Rough figures, taken from calculations and perturbed at random.

For a ZrNI/MgAl2Se4 van der Waals heterostructure (remark: this method failed a lab check: barrier for holes), the hole barrier from the lower sheet into the upper at the approximate r²SCAN+rVV10 with HSE06 band edges level of theory is -0.7 eV.
In the approximate r²SCAN+rVV10 with HSE06 band edges description of a HfSe3/PtSe2 van der Waals heterostructure (remark: this method failed a lab check: barrier for holes), the hole barrier from the lower sheet into the upper is about -0.5 eV.
Density functional theory with approximate r²SCAN+rVV10 with HSE06 band edges puts the hole barrier from the lower sheet into the upper for MoSTe on Mo0.25W0.75Se2 (remark: this method failed a lab check: barrier for holes) at about -0.11 eV.
Here the hole barrier from the lower sheet into the upper for a W0.75Mo0.25Te2/BiOBr van der Waals heterostructure (remark: unreliable, as it has next to no gap; this method failed a lab check: barrier for holes) is given by approximate r²SCAN+rVV10 with HSE06 band edges as about -2.99 eV.
This section concerns a Bi2Te2Se/WS2 van der Waals heterostructure (remark: this method failed a lab check: barrier for holes), whose hole barrier from the lower sheet into the upper in approximate r²SCAN+rVV10 with HSE06 band edges is -0.88 eV.
Approximate r²SCAN+rVV10 with HSE06 band edges hole barrier from the lower sheet into the upper for a PtSeTe/W0.25Mo0.75Se2 van der Waals heterostructure (remark: this method failed a lab check: barrier for holes): -0.40 eV.
With approximate r²SCAN+rVV10 with HSE06 band edges, the hole barrier from the lower sheet into the upper for a ZrSeS/WTe2 van der Waals heterostructure (remark: unreliable, as it has next to no gap; this method failed a lab check: barrier for holes) is about 1.46 eV.
Modelling a SnSe2/GaTe van der Waals heterostructure (remark: this method failed a lab check: barrier for holes) with approximate r²SCAN+rVV10 with HSE06 band edges, one finds that the hole barrier from the lower sheet into the upper is about 0.77 eV.
The hole barrier from the lower sheet into the upper for HfS2 on MoO3 (remark: unreliable, as it has next to no gap; this method failed a lab check: barrier for holes), according to approximate r²SCAN+rVV10 with HSE06 band edges, is -2.3 eV.
The approximate r²SCAN+rVV10 with HSE06 band edges number for the hole barrier from the lower sheet into the upper of WSeTe on CdPSe3 (remark: this method failed a lab check: barrier for holes) is -1.70 eV.
If approximate r²SCAN+rVV10 with HSE06 band edges is used for GeH on PbI2 (remark: this method failed a lab check: barrier for holes), the resulting hole barrier from the lower sheet into the upper is -1.7 eV.
In the case of a LaOCl/WSTe van der Waals heterostructure (remark: this method failed a lab check: barrier for holes), the hole barrier from the lower sheet into the upper from approximate r²SCAN+rVV10 with HSE06 band edges is about 3.33 eV.
